## CuAuAl2Te4 (space group I-4), (101) surface
ML-r2SCAN+rVV10 results
IP: 5.12 eV